Estimates, from a fitted model

# ML-estimated band gap [electron volts]; ML-estimated Vickers hardness H_V [GPa]; ML-estimated formation enthalpy [eV/atom]; ML-estimated mean atomic volume [Å³]; ML-estimated modulus of compression [GPa]
KCu2(PO3)5 = 3.25, 6.9, -2.19, 12.78, 39.0
GaAg(WO4)2 = 3.13, 6.7, -1.95, 12.05, 126
Sr3Cu2Cl2O4 = 1.45, 3.76, -2.26, 16.07, 77
SrNaAs2S8 = 2.43, 1.61, -0.67, 24.1, 25.6
Ba9Ge2Se8S5 = 2.43, 2.55, -1.93, 30.5, 38.2
ZnSi0.97Ge0.03As2 = 1.81, 8.9, -0.24, 21.5, 75
K0.4Rb0.6YS2 = 3.92, 2.10, -2.16, 26.5, 46.6
Mn7Sb10Cl8O18 = 2.87, 1.87, -1.60, 18.30, 39.1